Estimated by a model fitted to DFT

Q: What does estimated r²SCAN+rVV10 give for orthorhombic NiSb<sub>2</sub>(101)/cubic NiSi<sub>2</sub>(111)?
A: The work of separation is 1.53 J/m².

Q: What does estimated r²SCAN+rVV10 give for TiAl(101) in contact with Pt-ended PtCoO<sub>2</sub>(0001) (delafossite structure) (remark: this method has passed no lab check, and failed one on pairs that react)?
A: The work of separation is 6.53 J/m².

Task: estimate the estimated r²SCAN+rVV10 result for tetragonal WSi<sub>2</sub>(110)/tetragonal TiAl<sub>3</sub>(101).
Answer: work of separation 3.7 J/m²

Q: What does estimated r²SCAN+rVV10 give for TiO<sub>2</sub>(100) (P4<sub>2</sub>/mnm)/trigonal BaSb<sub>2</sub>O<sub>6</sub>(11-20)?
A: The work of separation is 1.04 J/m².

Task: estimate the estimated r²SCAN+rVV10 result for orthorhombic PtGe<sub>2</sub>(010)/rhombohedral PtTe(0001).
Answer: work of separation 0.8 J/m²

Q: What does estimated r²SCAN+rVV10 give for cubic Bi<sub>12</sub>SiO<sub>20</sub>(110)/monoclinic LaVO<sub>4</sub>(010)?
A: The work of separation is 0.71 J/m².

Q: What does estimated r²SCAN+rVV10 give for Al(111) in contact with Nb<sub>2</sub>O<sub>5</sub>(110) (B-type pentoxide structure) (remark: this method failed a lab check: a work of adhesion's change between two substrates)?
A: The work of separation is 1.26 J/m².

Q: What does estimated r²SCAN+rVV10 give for cubic Co<sub>2</sub>FeSi(111)/trigonal ZrTe<sub>2</sub>(0001)?
A: The work of separation is 1.89 J/m².

Task: estimate the estimated r²SCAN+rVV10 result for Fd-3m YPt2(111) on R-3c RhF3(01-12) (remark: this method failed a lab check: work of separation).
Answer: work of separation 3.97 J/m²

Q: What does estimated r²SCAN+rVV10 give for cubic NbFeSb(110)/tetragonal PbTiO<sub>3</sub>(100)?
A: The work of separation is 1.69 J/m².

Task: estimate the estimated r²SCAN+rVV10 result for Pnma Cr3C2(001) on I4/mmm Ca4P2O(001) (remark: this method failed a lab check: work of separation).
Answer: work of separation 1.8 J/m²

Q: What does estimated r²SCAN+rVV10 give for cubic LiGa(100)/cubic TbZn(100)?
A: The work of separation is 2.08 J/m².